Estimates for ideal, clean interfaces

## Sr(101̄0) on a Cu₃Sn(021) substrate
ML-r2SCAN+rVV10 results
ideal work of separation (W_sep): 1.85 J/m²

## MgH₂(100) on a ZnSb₂O₆(100) substrate
ML-r2SCAN+rVV10 results
ideal work of separation (W_sep): 2.58 J/m²

## Ba₃SnO(110) on a Pt(100) substrate
ML-r2SCAN+rVV10 results
ideal work of separation (W_sep): 1.98 J/m²

## SiTe₂(0001) on a TeO₂(110) substrate
ML-r2SCAN+rVV10 results
remark: this method failed a lab check: work of separation
ideal work of separation (W_sep): 0.22 J/m²